At the ML-r2SCAN, averaged at 300 K, over all directions level, Ag₃TlY₄Te₂Se₆ (space group #43) shows an average effective mass of holes of 0.57 m_0.